Surrogate-model predictions

compound  space group  case  method  result
c-BN  -  complex of a C atom occupying a N site and interstitial Fe  estimated HSE06  binding energy (positive if they attract) (C_N(-1) + Fe_i(+2) → C_N–Fe_i(+1)) 2.88 eV
theta-Al2O3  -  S on O's site next to interstitial O  surrogate HSE06  association energy for S_O(0) + O_i(0) → S_O–O_i(0) 1.26 eV
ferroelectric orthorhombic HfO2  -  lanthanum on the hafnium site next to molybdenum at a hafnium site  ML-predicted HSE06  binding energy (positive if they attract) (La_Hf(-1) + Mo_Hf(-2) → La_Hf–Mo_Hf(-3)) 0.02 eV
m-ZrO2  -  one Co atom in an interstitial position in the first coordination shell of one S atom in place of a host O atom  ML-estimated HSE06  energy gain upon S_O(+2) + Co_i(+2) → S_O–Co_i(+4) -0.4 eV
wurtzite GaN  P63mc  Na replacing a Ga atom paired with S in place of one N atom  ML-predicted HSE06  energy lowering upon pairing, Na_Ga(-1) + S_N(+1) → Na_Ga–S_N(0) 0.95 eV
molybdenite (MoS2)  P63/mmc  substitutional Al on the Mo site immediately neighbouring Cl on the S sublattice  estimated HSE06  association energy for Al_Mo(-1) + Cl_S(+1) → Al_Mo–Cl_S(0) 1.02 eV
c-Si  -  interstitial Cr atom with O occupying one Si site as its nearest neighbour  ML-predicted HSE06  binding energy evaluated at the conduction band's bottom 2.11 eV
α-quartz SiO2  P3221  Na_Si substitutional defect next to P on the O sublattice  surrogate HSE06  fixed-charge binding energy (q = -2) 3.32 eV
wurtzite AlN  -  Fe on Al's site next to Mn on Al's site  ML-predicted HSE06  binding energy of the pair in charge state +1 0.22 eV
Hf0.5Zr0.5O2 in hafnia's polar orthorhombic form, with Hf and Zr in alternate (001) planes  -  N-on-O substitution adjacent to one Li atom in place of a host Hf atom  surrogate HSE06  binding energy (positive if they attract) (between neutral defects) 4.01 eV
4H-SiC  -  complex of phosphorus at a carbon site and tellurium substituting for carbon  estimated HSE06  binding energy (positive if they attract) (P_C(+1) + Te_C(+2) → P_C–Te_C(+3)) -0.91 eV